A fitted model's guesses for known or invented materials (not calculations).

ML-DFT-HSE06 predicts that Al on As's site in CaIn2As2 (P63/mmc) (remark: further charges may be stable) has an acceptor level (0/-1) above Ev of 0.1 eV.
ML-DFT-HSE06 gives N incorporated on the S sublattice in copper(I) tetrathiomolybdate (P-42m) (remark: further charges may be stable) an acceptor level (0/-1) above Ev of 0.8 eV.
ML-r²SCAN with HSE06 band edges gives Li incorporated on the Zn sublattice in BaZn2As2 (Pnma) (remark: further charges may be stable) an acceptor level (0/-1) above Ev of 0.0 eV.
ML-DFT-HSE06 predicts that an O monovacancy in hafnium(IV) oxide (P21/c) (remark: further charges may be stable) has an acceptor level (0/-1) above Ev of 5.5 eV.
ML-r²SCAN with HSE06 band edges gives K incorporated on the Ba sublattice in barium zinc fluoride (Cmc21) (remark: further charges may be stable) an acceptor level (0/-1) above Ev of 1.6 eV.
ML-r²SCAN with HSE06 band edges gives Ti incorporated on the Y sublattice in InYO3 (R-3c) (remark: further charges may be stable) an acceptor level (0/-1) above Ev of 4.5 eV.
ML-r²SCAN+rVV10 with HSE06 band edges gives S on Br's site in Mg2BrCl3 (R-3m) (remark: further charges may be stable) an acceptor level (0/-1) above Ev of 2.4 eV.
ML-r²SCAN+rVV10 with HSE06 band edges predicts that Se vacancy in TeSe2 (P63/mmc) (remark: further charges may be stable) has an acceptor level (0/-1) above Ev of 0.3 eV.
ML-r²SCAN+rVV10 with HSE06 band edges predicts that P incorporated on the Si sublattice in Mg2SnSiAs4 (I-4) (remark: further charges may be stable) has an acceptor level (0/-1) above Ev of 1.6 eV.
ML-DFT-HSE06 gives H incorporated on the O sublattice in tin(IV) oxide (Pbcn) (remark: further charges may be stable) an acceptor level (0/-1) above Ev of 3.5 eV.
ML-DFT-HSE06 predicts that H at an interstitial site in Nb2S9 (P-1) (remark: further charges may be stable) has an acceptor level (0/-1) above Ev of 0.6 eV.
ML-DFT-HSE06 predicts that B on N's site in Sr5Ge2N6 (C2/c) (remark: further charges may be stable) has an acceptor level (0/-1) above Ev of 1.8 eV.
ML-r²SCAN with HSE06 band edges predicts that Zr on Bi's site in BiOCl (P4/nmm) (remark: further charges may be stable) has an acceptor level (0/-1) above Ev of 3.7 eV.
ML-r²SCAN with HSE06 band edges gives Mn incorporated on the Sn sublattice in Cu2ZnSnSeS3 (P1) (remark: further charges may be stable) an acceptor level (0/-1) above Ev of 0.6 eV.
ML-DFT-HSE06 predicts that a Se monovacancy in Hg3Te2Se (Cc) (remark: further charges may be stable) has an acceptor level (0/-1) above Ev of 0.3 eV.
ML-r²SCAN with HSE06 band edges gives Sb on Te's site in CuMgInTe3 (I-42d) (remark: further charges may be stable) an acceptor level (0/-1) above Ev of 0.4 eV.
ML-DFT-HSE06 gives S incorporated on the Se sublattice in GeAsSe (C2/m) (remark: further charges may be stable) an acceptor level (0/-1) above Ev of 1.2 eV.
ML-r²SCAN with HSE06 band edges gives a P monovacancy in MgGa2GeP4 (Pmn21) (remark: further charges may be stable) an acceptor level (0/-1) above Ev of 1.0 eV.
ML-DD-RSH-CAM predicts that an O monovacancy in Si10Te2Se6S9O3 (Cm) (remark: further charges may be stable) has an acceptor level (0/-1) above Ev of 3.4 eV.
ML-DD-RSH-CAM gives Si incorporated on the Ga sublattice in ordered Ga0.25Al0.75N (Cm) (remark: further charges may be stable) an acceptor level (0/-1) above Ev of 5.7 eV.
ML-r²SCAN with HSE06 band edges predicts that Ti incorporated on the Mn sublattice in MnPd2O6 (P-31m) (remark: further charges may be stable) has an acceptor level (0/-1) above Ev of 1.8 eV.
ML-DD-RSH-CAM gives Br on Se's site in Ag3BiSe3 (R-3) (remark: further charges may be stable) an acceptor level (0/-1) above Ev of 1.3 eV.
ML-r²SCAN with HSE06 band edges gives interstitial As in ordered GaAs0.75P0.25 (P-43m) (remark: further charges may be stable) an acceptor level (0/-1) above Ev of 1.0 eV.
ML-DFT-HSE06 predicts that Ba on the Pt site in Ba8PtSi2O14 (C2) (remark: further charges may be stable) has an acceptor level (0/-1) above Ev of 0.8 eV.